Formula & Space group & Functional & Result \\
\hline
Li$_4$Br$_3$F & Pmn2$_1$, no. 31 & ML-HSE06 & high-frequency dielectric constant ε$_∞$ 2.56 \\
hafnium germanate (HfGeO$_4$) & I4$_1$/amd, no. 141 & ML-PBE0 & high-frequency dielectric constant ε$_∞$ 3.68 \\
CaSn$_2$W$_2$O$_9$ & Cmcm, no. 63 & ML-r2SCAN & r2SCAN electronic dielectric constant 5.27 \\
SrAgAsS$_3$ & P2$_1$3, no. 198 & ML-HSE06 & high-frequency dielectric constant ε$_∞$ 5.23 \\
CaCe$_2$O$_4$ & Pbcn, no. 60 & ML-HSE06 & high-frequency dielectric constant ε$_∞$ 4.04 \\
TlRhO2(OH)2 & Pc & ML-HSE06 & high-frequency dielectric constant ε$_∞$ 5.89 \\
Ba$_2$Ni$_2$ClF$_7$ & P2$_1$/m, no. 11 & ML-r2SCAN and HSE06 & high-frequency dielectric constant ε$_∞$ 2.59 \\
Tl$_3$FeMo$_2$I$_5$Cl$_{10}$ & C222, no. 21 & ML-r2SCAN and HSE06 & high-frequency dielectric constant ε$_∞$ 4.80 \\